These calculated values have been blurred a little, so none is exact

At the approximate HSE06 hybrid DFT level, diffusion of oxygen-site carbon via oxygen vacancies in O<sub>2</sub>Ti (#141) (anatase, q = 0) shows a ΔE<sub>m</sub> ([0 1 0] direction) of 1.9 eV. According to approximate HSE06 hybrid DFT, the vacancy-tellurium pair (V<sub>Ga</sub>–Te<sub>Sb</sub>) in cubic GaSb has a (−2/−1) double acceptor level above the valence band of 0.1 eV.